At the ML-r2SCAN level, Ba3La2Mg5Ge9B6 (space group P3m1) shows an intraband plasma frequency of 2.50 eV.
According to ML-r2SCAN, quasi-harmonic to first order, Al2IrSi (space group Fm-3m) has an α<sub>V</sub>/3 at 300 K (r2SCAN) of 11.8 ppm/°C.